Output of a DFT surrogate

Calculations on the (01-15) surface of NaScO2 (space group R-3m) with ML-r²SCAN+U yield an ionization energy of 4.94 eV.

With ML-RPBE, we obtain for the (011) surface of Y3ZnAl (space group Cmcm) a ΔE_CO* (RPBE) of -2.16 eV.

Calculations on LaScPt2 (space group P4/mmm) with ML-r²SCAN yield a plasma frequency of 5.54 eV.

With ML-r²SCAN+rVV10 with HSE06 band edges, we obtain for TaO2(100)/BaPdS2(110) (remark: this method failed a lab check) an E_c − E_F at the interface of 0.19 eV.

With ML-r²SCAN+U, we obtain for LiLa7Co7Cu8O30 (space group P4122) an estimated band-gap energy of 0.11 eV.

Calculations on a H_i center in In3AlAs4 (space group P-43m) with an ML model of the study of a defect (r²SCAN+rVV10, against HSE06's band edges) (remark: further charges may be stable) yield an E_f(defect) at E_F = (E_V + E_C)/2 for the most favorable chemical potentials of 1.75 eV.

With ML-r²SCAN, we obtain for ScMgPdZn (space group F-43m) a ΔE_f of -0.56 eV per atom.

Calculations on MgTi2V4N5 (space group R3m) with ML-r²SCAN yield a bulk modulus B of 232 GPa.

Calculations on the junction between Ga0.875In0.125P and Al0.5625Ga0.4375As0.625P0.375, (001) orientation, at the in-plane lattice constant of GaAs with ML-HSE06+SOC (remark: this method failed a lab check) yield a conduction band offset of Al0.5625Ga0.4375As0.625P0.375 with respect to In0.125Ga0.875P of 0.01 eV.

Calculations on Sr2MnO4 (space group I4/mmm) with ML-r²SCAN (remark: without LO-TO splitting) yield a highest optical phonon frequency at Γ of 565 1/cm.

With ML-r²SCAN+rVV10, we obtain for VN(100)/1L-GaTe an unrelaxed separation energy per unit area of 0.40 J m-2.

With ML-r²SCAN+rVV10 with HSE06 band edges, we obtain for a Sb(0001)/baddeleyite-type ZrO2(111) stack an E_c − E_F at the interface of 1.63 eV.